Formula; Space group; Functional; Plasma energy [eV]
triclinic CaSc2Al9; P-1; ML-r2SCAN; 4.16
Hf3Sc19Cr4As6C20; P3m1; ML-r2SCAN; 1.96
trigonal Na9La15ScS4; P312; ML-r2SCAN; 1.37
rhombohedral ZnCu2SiSn9Rh; R3m; ML-r2SCAN; 4.74
orthorhombic Cu4AgAl3; Pmma; ML-r2SCAN; 6.43
monoclinic Sr2CuAu6Ga; C2/m; ML-r2SCAN; 4.19
cubic Sc4RhIn12; Im-3m; ML-r2SCAN; 3.33
tetragonal ZrAu2Ir2; P4/nmm; ML-r2SCAN; 4.06
rhombohedral Sc2GaS; R-3m; ML-r2SCAN; 3.86
trigonal SrIr2; P3m1; ML-r2SCAN; 3.69
Al6Cu3Ru; C2; ML-r2SCAN; 4.22
orthorhombic In5Sb; Cmmm; ML-r2SCAN; 7.87